Machine-learning estimates, not calculations

P6₃/mmc hafnium (0001)/P2₁/c molybdenum dioxide (101̄) interface | ML-r2SCAN+rVV10 | interface separation energy 4.1 J/m^2
I4/mmm Mn2Au(103) on Fm-3m CaO(100) | ML-r2SCAN+rVV10 (remark: this method failed a lab check: work of separation) | interface separation energy 1.05 J/m^2
Fm3̄m scandium antimonide (100)/P4/nmm lead fluorobromide (001) interface | ML-r2SCAN+rVV10 (remark: this method failed a lab check: work of separation) | interface separation energy 0.63 J/m^2
Cmc2₁ Gd₃GaO₆ (110)/Fd3̄m calcium pyroniobate (110) interface | ML-r2SCAN+rVV10 | interface separation energy 1.13 J/m^2
F4̄3m zinc sulfide (100)/Fd3̄m silicon (110) interface | ML-r2SCAN+rVV10 | interface separation energy 1.58 J/m^2
Fm3̄m rhodium (111)/Fd3̄m bismuth iridate (111) interface | ML-r2SCAN+rVV10 | interface separation energy 2.94 J/m^2
Cmcm Pd3Te2(010) on Pm-3m CuAu3(100) | ML-r2SCAN+rVV10 | interface separation energy 2.43 J/m^2
Fm3̄m yttrium phosphide (100)/P4₂/mnm magnesium fluoride (110) interface | ML-r2SCAN+rVV10 (remark: this method failed a lab check: work of separation) | interface separation energy 0.52 J/m^2